Please note that all values here are machine-learned estimates of the indicated method's results, not actual calculations or measurements. Some random noise has been added.

Result for interstitial Al in the interfacial region of Ag (fcc)/Ge(110) (remark: an idealized interface), ML-estimated r2SCAN level, segregation energy (final minus initial energy as the dopant leaves the semiconductor interior for the best interface site): -2.6 eV.
The ML-estimated r2SCAN interface segregation energy (referenced to the dopant inside the semiconductor, negative if the best interface site attracts it) for substitutional Bi on the Si site at the Si(001) face beneath a layer of Yb (remark: an idealized interface) is about -1.09 eV.
When a single Ta interstitial placed at the V3Pt-on-Ge(111) interface (remark: an idealized interface) is treated with ML-estimated r2SCAN, the segregation energy (dopant energy at the best interface site minus that inside the semiconductor) is about -2.62 eV.
For an extra Na atom between lattice sites at the interface of Ge(001) with an overlayer of amorphous La2O3 (remark: an idealized interface; a learned potential made the glass), the ML-estimated r2SCAN bulk-to-interface transfer energy (dopant energy at the best interface site minus that in the semiconductor) is -2.4 eV.
ML-estimated r2SCAN puts the interface segregation energy for Al on the Si sublattice at the interface of Tm on SiGe(001) (remark: an idealized interface) at -0.57 eV.
Within ML-estimated r2SCAN, the interface segregation energy for an interface between amorphous Al2O3 and Si3Ge(001) containing S at an interstitial site (remark: an idealized interface; a learned potential made the glass) comes to -0.2 eV.
The ML-estimated r2SCAN data give the interface segregation energy (lowest-energy interface site minus semiconductor bulk site) for Te at a site normally held by Si at the interface between ZrSi and Si(110) (remark: an idealized interface) as -1.2 eV.
With ML-estimated r2SCAN, the best-site segregation energy for an extra Na atom between lattice sites in the interfacial region of amorphous Ho2Si2O7/Si(001) (remark: an idealized interface; a learned potential made the glass) is -4.48 eV.
Entry for CoSi2 on Si(111) with B at an interstitial site at the interface (remark: an idealized interface): ML-estimated r2SCAN bulk-to-interface transfer energy (dopant energy at the best interface site minus that in the semiconductor) = about -3.0 eV.
Based on ML-estimated r2SCAN, the bulk-to-interface transfer energy (dopant energy at the best interface site minus that in the semiconductor) for Te on the Si sublattice in the interfacial region of VN/Si(001) (remark: an idealized interface) is estimated at about -2.5 eV.
If ML-estimated r2SCAN is used for an extra Ni atom between lattice sites at the Si(001) face beneath a layer of amorphous HfTiO4 (remark: an idealized interface; a learned potential made the glass), the resulting segregation energy (energy change on moving the dopant from inside the semiconductor to its most stable interface site) is about -0.04 eV.
For the segregation energy (negative when the best interface site is more stable than a site inside the semiconductor) of Se on the Ge sublattice at the junction of Rh2Sn (relaxed from COD 1522864) and Ge(001) (remark: an idealized interface), ML-estimated r2SCAN yields -1.8 eV.
ML-estimated r2SCAN puts the segregation energy (negative when the best interface site is more stable than a site inside the semiconductor) for Se on the Si sublattice at the TaS2 (relaxed from COD 9007815)/Si(001) interface (remark: an idealized interface) at -1.28 eV.
Result for an interface between TiAl and Si(001) containing an extra Ta atom between lattice sites (remark: an idealized interface), ML-estimated r2SCAN level, interface segregation energy: about -2.4 eV.
The ML-estimated r2SCAN prediction for the segregation energy (best interface site versus semiconductor bulk, negative values favour pile-up) of Au (fcc) on Si(111) with one Cl atom in an interstitial position at the interface (remark: an idealized interface) is -1.2 eV.
With exchange and correlation described by ML-estimated r2SCAN, the interface segregation energy for the F_i defect at the boundary between Si(111) and a film of YSb (rock salt) (remark: an idealized interface) is -3.0 eV.
